Throughout this document, values are a machine-learned model's estimates of what the named functional would produce, not calculations or measurements. Some random noise has been added.

Density functional theory with ML-estimated HSE06 puts the binding energy of the complex (neutral defects, isolated defects minus complex) for C on O's site next to Mn on Zn's site in wurtzite ZnO (P63mc) at 3.69 eV.
In ML-estimated HSE06, the binding energy Eb (energy released on pairing) for neutral defects associated with a pair made of S at an interstitial site and Cl at an interstitial site in monoclinic ZrO2 (P21/c) is about 1.5 eV.
Based on ML-estimated HSE06, the association energy for neutral defects (positive if bound) for Ru on Ga's site next to interstitial vanadium in CuAu-I ordered InGaAs2 (P-4m2, an ordered alloy) is estimated at about 1.6 eV.
Going by ML-estimated HSE06, the binding energy (positive if they attract) (between neutral defects) for a vacancy of O next to P on O's site in anatase TiO2 (I41/amd) should be about 2.46 eV.
The ML-estimated HSE06 value of the complex binding energy (sum of the two neutral formation energies minus that of the neutral pair) for a single tellurium atom replacing S and the Cd_W substitutional defect on neighbouring sites in 1L WS2 is 0.7 eV.
In the ML-estimated HSE06 description of B on W's site next to Pt on W's site in 2H-WSe2 (P63/mmc), the binding energy for neutral defects (positive if bound) is 1.6 eV.
The short answer is that the ML-estimated HSE06 binding energy (positive if they attract) (between neutral defects) for the copper–antimony complex (Cu_i–Sb_O) in wurtzite beryllium monoxide is 4.6 eV.
When a molybdenum–yttrium defect pair (Mo_i–Y_Al) in AlN (aluminum nitride) is treated with ML-estimated HSE06, the binding energy (positive if they attract) (between neutral defects) is 0.9 eV.
For a system consisting of a ruthenium–cadmium defect pair (Ru_{Al}–Cd_{Al}) in zincblende AlAs, the ML-estimated HSE06 binding energy of the complex (neutral defects, positive if bound) is 0.5 eV.
ML-estimated HSE06 binding energy of the complex for neutral pair from neutral constituents (> 0 is attractive) for Ti on Ga's site next to interstitial C in zinc-blende GaSb (F-43m): 2.4 eV.
For the Mo$_\text{Zn}$-Cr$_\text{i}$ complex in wurtzite zinc(II) oxide (P6$_{3}$mc, No. 186), the binding energy (positive if they attract) (between neutral defects) at the ML-estimated HSE06 level of theory is 2.1 eV.
The short answer is that the ML-estimated HSE06 binding energy of the complex (positive = bound) for neutral defects for a complex of chromium at an interstitial site and tantalum at an interstitial site in m-HfO2 is 0.7 eV.
ML-estimated HSE06 predicts the binding energy (positive if they attract) (between neutral defects) for interstitial Nb next to interstitial Ru in BN (F-43m) to be 1.7 eV.
System: a defect pair in 1L WS2 with the nitrogen-on-S substitution next to the carbon adatom; functional: ML-estimated HSE06; defect binding energy (pair and separate parts all uncharged, positive means bound): 1.8 eV.
Applied to a vacancy of As next to interstitial Na in zinc-blende AlAs (F-43m), ML-estimated HSE06 gives the E_b for neutral pair from neutral constituents (energy released on pairing) as 1.8 eV.
The short answer is that the ML-estimated HSE06 binding energy (energy released when two neutral defects form a neutral pair) for an adsorbed niobium atom paired with one hydrogen atom adsorbed on the sheet at nearest-neighbour distance in 1L MoSe2 is 2.1 eV.
Turning to Br on C's site next to Pt on C's site in C (Fd-3m), the ML-estimated HSE06 binding energy Eb (neutral defects, energy released on pairing) amounts to 3.23 eV.
The ML-estimated HSE06 functional places the E<sub>b</sub> for neutral defects (energy cost of separating the pair) for a zirconium–palladium defect pair (Zr<sub>i</sub>–Pd<sub>Zr</sub>) in ordered Hf<sub>0.5</sub>Zr<sub>0.5</sub>O<sub>2</sub> (Pc, no. 7, ordered mixed crystal) at 8.5 eV.
